two-layer Bi2TeSe2 slab
functional: ML-r2SCAN+rVV10
remark: this method failed a lab check
reversible work of separation per unit interface area: 0.291 J/m^2

two-layer Zr5P2Te4 slab
functional: ML-r2SCAN+rVV10
remark: this method failed a lab check
reversible work of separation per unit interface area: 0.381 J/m^2

two-layer FeGeSe slab
functional: ML-r2SCAN+rVV10
remark: this method failed a lab check
reversible work of separation per unit interface area: 0.404 J/m^2

two-layer VTe2Cl2 slab
functional: ML-r2SCAN+rVV10
remark: this method failed a lab check
reversible work of separation per unit interface area: 0.255 J/m^2

two-layer NaTi2O4(OH) slab
functional: ML-r2SCAN+rVV10
remark: this method failed a lab check
reversible work of separation per unit interface area: 0.502 J/m^2

two-layer Hg3BiSe4I slab
functional: ML-r2SCAN+rVV10
remark: this method failed a lab check
reversible work of separation per unit interface area: 0.359 J/m^2

two-layer NbRuS4 slab
functional: ML-r2SCAN+rVV10
remark: this method failed a lab check
reversible work of separation per unit interface area: 0.373 J/m^2

two-layer Ag2IF(H2O) slab
functional: ML-r2SCAN+rVV10
remark: this method failed a lab check
reversible work of separation per unit interface area: 0.568 J/m^2

two-layer MnSiTe3 slab
functional: ML-r2SCAN+rVV10
remark: this method failed a lab check
reversible work of separation per unit interface area: 0.289 J/m^2

bilayer PdI2O6
functional: ML-r2SCAN+rVV10
remark: this method failed a lab check
reversible work of separation per unit interface area: 0.803 J/m^2

bilayer Nb3TeCl7
functional: ML-r2SCAN+rVV10
remark: this method failed a lab check
reversible work of separation per unit interface area: 0.235 J/m^2

bilayer TaOsTe4
functional: ML-r2SCAN+rVV10
remark: this method failed a lab check
reversible work of separation per unit interface area: 0.364 J/m^2

two-layer SnTeS slab
functional: ML-r2SCAN+rVV10
remark: this method failed a lab check
reversible work of separation per unit interface area: 0.267 J/m^2

bilayer GeO
functional: ML-r2SCAN+rVV10
remark: this method failed a lab check
reversible work of separation per unit interface area: 0.439 J/m^2

bilayer HgBi2Se4
functional: ML-r2SCAN+rVV10
remark: this method failed a lab check
reversible work of separation per unit interface area: 0.365 J/m^2

bilayer MgCl2 (group 164)
functional: ML-r2SCAN+rVV10
remark: this method failed a lab check
reversible work of separation per unit interface area: 0.168 J/m^2